Estimates for ideal, clean interfaces

Task: estimate the ML-r2SCAN+rVV10 result for a RuAl(110) coating on orthorhombic perovskite-type NaTaO$_3$(120) (remark: this method failed a lab check: a work of adhesion's change between two substrates).
Answer: work of separation 1.2 J/m²